Task: estimate the ML-r2SCAN+rVV10 with HSE06 band edges result for Fm-3m SrCl2(111) on I4/mmm Ba2ZnN2(001).
Answer: band offset VBM(SrCl2) − VBM(Ba2ZnN2) -5.66 eV

Task: estimate the ML-r2SCAN+rVV10 with HSE06 band edges result for the orthorhombic Ag2SiO3(010)/high-temperature BaSiO3(001) interface.
Answer: band offset VBM(Ag2SiO3) − VBM(BaSiO3) 1.46 eV

Task: estimate the ML-r2SCAN+rVV10 with HSE06 band edges result for the hexagonal WSe2(0001)/orthorhombic FeSe2(010) interface, lattice match 2.
Answer: band offset VBM(WSe2) − VBM(FeSe2) 0.35 eV

Task: estimate the ML-r2SCAN+rVV10 with HSE06 band edges result for the wolframite-type ZnWO4(110)/cubic antiperovskite Na3OCl(110) interface.
Answer: band offset VBM(ZnWO4) − VBM(Na3OCl) -3.17 eV

Q: What does ML-r2SCAN+rVV10 with HSE06 band edges give for the cubic KBr(100)/trigonal SiO2(10-11) interface, lattice match 2?
A: The band offset VBM(KBr) − VBM(SiO2) is 2.24 eV.

Q: What does ML-r2SCAN+rVV10 with HSE06 band edges give for P41212 TeO2(100) on Pnma SrCaSi(100)?
A: The band offset VBM(TeO2) − VBM(SrCaSi) is -2.36 eV.

Q: What does ML-r2SCAN+rVV10 with HSE06 band edges give for the trigonal MgCl2(0001)/antifluorite Na2Te(111) interface?
A: The band offset VBM(MgCl2) − VBM(Na2Te) is -4.79 eV.

Q: What does ML-r2SCAN+rVV10 with HSE06 band edges give for P42/nmc HfO2(001) on P-3m1 La2O2Se(01-11)?
A: The band offset VBM(HfO2) − VBM(La2O2Se) is -2.73 eV.

Q: What does ML-r2SCAN+rVV10 with HSE06 band edges give for I-42d CdGeAs2(100) on Fm-3m CaF2(110)?
A: The band offset VBM(CdGeAs2) − VBM(CaF2) is 5.37 eV.

Q: What does ML-r2SCAN+rVV10 with HSE06 band edges give for the tetragonal Cu2ZnSnSe4(100)/rhombohedral Ga2O3(0001) interface?
A: The band offset VBM(Cu2ZnSnSe4) − VBM(Ga2O3) is 1.91 eV.

Q: What does ML-r2SCAN+rVV10 with HSE06 band edges give for F-43m GaAs(110) on Im-3 CoSb3(110)?
A: The band offset VBM(GaAs) − VBM(CoSb3) is -0.33 eV.

Q: What does ML-r2SCAN+rVV10 with HSE06 band edges give for the monoclinic V2O5(001)/tetragonal PrOI(001) interface (remark: 4f levels left out)?
A: The band offset VBM(V2O5) − VBM(PrOI) is -2.27 eV.